Read every value below as a machine-learned estimate of what the stated method would give, not as a calculation or measurement. Some random noise has been added.

Using surrogate r2SCAN+rVV10, we find that the work of separation after relaxation for Au(001) in contact with α-cristobalite-type SiO2(101) across an interface containing 2.4 C atoms per square nanometre (remark: this method failed a lab check: a work of adhesion's change between two substrates) is about 0.26 J m-2.
Surrogate HSE06 predicts the association energy (neutral pair from neutral constituents, > 0 is attractive) for a Mn substitutional on Ge adjacent to a Be substitutional on Si in zinc blende Si0.5Ge0.5 (long-range-ordered alloy) to be about 0.6 eV.
We consider a single Fe interstitial placed at the Pt (fcc)-on-Si(100) interface (remark: an idealized interface), for which the surrogate r2SCAN dopant segregation energy is -1.81 eV.
With surrogate HSE06, the complex binding energy for neutral pair from neutral constituents (energy released on pairing) for cobalt at a substitutional site adjacent to silver at a substitutional site in Si is 0.5 eV.
Surrogate r2SCAN minimum segregation energy (interface minus semiconductor interior, at the most favourable site) for one Na atom in an interstitial position where HfGa3 meets Si(110) (remark: an idealized interface): -1.3 eV.
For the interfacial segregation energy of VSi2 (CrSi2 type) on Ge(111) with one C atom in place of a host Ge atom at the interface (remark: an idealized interface), surrogate r2SCAN yields -0.7 eV.
The surrogate r2SCAN data give the bulk-to-interface segregation energy for an interface between Ta2Si and Si(100) containing As on a host lattice site (remark: an idealized interface) as about -0.8 eV.
This section concerns a complex of the V_Mo defect and the Mn_Te substitutional defect at nearest-neighbour separation in monolayer MoTe2, whose neutral-pair binding energy (positive when the pair is more stable than its separate neutral parts) in surrogate HSE06 is 2.4 eV.
Within surrogate r2SCAN, the segregation energy (best interface site versus semiconductor bulk, negative values favour pile-up) for interstitial Cu at the Si(110) face beneath a layer of Cr3Ga (remark: an idealized interface) comes to -2.19 eV.
Checked the surrogate r2SCAN interface segregation energy for interstitial Al at the interface of Si(111) with an overlayer of WNi4 (relaxed from COD 1523560) (remark: an idealized interface) and got -3.6 eV.
The surrogate r2SCAN prediction for the solute segregation energy (energy with the dopant at its preferred interface site less that with it in the semiconductor) of S on a host lattice site at an interface site in the Pt/Si(100) stack (remark: an idealized interface) is -2.2 eV.
According to surrogate r2SCAN, the segregation energy (best interface site versus semiconductor bulk, negative values favour pile-up) for the RuO2/Si(110) heterointerface hosting N occupying one Si site (remark: an idealized interface) equals -3.5 eV.
With the surrogate HSE06 functional, the association energy (neutral pair from neutral constituents, positive if bound) for an O interstitial complexed with Bi at the In position (O_{i}–Bi_{In}) in IGZO (#10, ordered alloy structure) works out to 0.8 eV.
The surrogate HSE06 result for the complex binding energy (energy released on pairing) for neutral pair from neutral constituents of P on As's site next to interstitial H in zinc-blende GaAs (F-43m) is 0.7 eV.
For a system consisting of Au(111) in contact with baddeleyite-type ZrO2(001) across an interface containing Mn impurities at 1.4e15 cm⁻² (remark: not checked against measurements), the surrogate r2SCAN separation energy per unit area (after relaxation, impurity kept on the side that minimizes the energy) is 1.77 J m-2.
